Surrogate-model predictions for known or invented materials (not first-principles results)

Calculations on C5Li11Br2NO2PtS (P1) with ML-r2SCAN+rVV10 yield a valence-band hole effective mass of 2.56 m_0.